Learned estimates of DFT results for materials that may not exist (not simulated directly).

When CuSbTe (No. 109) is calculated with ML-DFT (r2SCAN), the compression modulus is 53 GPa.

We ran ML-hybrid DFT (HSE06) on In17Mo2CrWO36 (No. 1) and found that its estimated energy band gap is 2.44 eV.

We ran ML-r2SCAN+rVV10 on the ZrC(100)/monolayer h-BN contact and found that its rigid work of separation is 0.36 J m⁻².

When a film of Pt(001) on N-terminated Ti3AlN(111) is calculated with ML-r2SCAN+rVV10 (remark: this method failed a lab check), the work of interfacial separation per unit area is 4.97 J m⁻².

When Ni(001) on KBr(110) (rock salt structure) is calculated with ML-r2SCAN+rVV10 with HSE06 band edges, the barrier height ΦBn is 1.86 eV.

When Al13Zn2InAu11 (No. 63) is calculated with ML-DFT (r2SCAN), the plasma energy ħω_p is 5.11 eV.

When the interface of Ge with InAlAs (In content 56.25%) (substrate: In0.625Al0.375As(001)) is calculated with ML-HSE06 with spin–orbit coupling (remark: this method failed a lab check), the band offset CBM(In0.5625Al0.4375As) − CBM(Ge) is 0.32 eV.

When SrSc2F8 (No. 12) (at a temperature of 300 K) is calculated with ML-DFT (r2SCAN), the lattice thermal conductivity without isotope scattering is 2.96 W/(m K).

We ran ML-DFT (r2SCAN) on Ta4Nb5V6C5 (No. 6) and found that its ΔHf is -0.46 eV per atom.

We ran ML-DFT (r2SCAN) on the crystalline Zr3MoC4/a-HfO2 interface (remark: a learned potential made the glass) and found that its unrelaxed work of adhesion is 1.80 J m⁻².

When Sr3HSBr2Cl3 (No. 14) is calculated with ML-r2SCAN+rVV10, the compression modulus is 28.0 GPa.

We ran ML-r2SCAN+rVV10 on arsenic trisulfide (No. 166) and found that its effective hole mass is 0.56 m_e.